Q: What does ML-r²SCAN+rVV10 give for HfSc2Te2 (R3m)?
A: The λ_dip (reflectance) is 460 nm.

Task: estimate the ML-r²SCAN result for Ir2VAl (I4/mmm).
Answer: λ_dip (reflectance) 651 nm

Q: What does ML-r²SCAN give for Y5CoAl2 (Pbam)?
A: The λ_dip (reflectance) is 476 nm.

Task: estimate the ML-r²SCAN result for CsV3Se2S (P2_1/m).
Answer: λ_dip (reflectance) 531 nm

Task: estimate the ML-r²SCAN result for PmCu3 (P6_3/mmc).
Answer: λ_dip (reflectance) 449 nm

Q: What does ML-r²SCAN give for GaPdAgIn (F-43m)?
A: The λ_dip (reflectance) is 546 nm.

Q: What does ML-r²SCAN give for Au3Mg3Rh2Ag (P-62m)?
A: The λ_dip (reflectance) is 488 nm.

Task: estimate the ML-r²SCAN result for La7Ta7Be5Ga7Ni10Sb7 (P4/nmm).
Answer: λ_dip (reflectance) 521 nm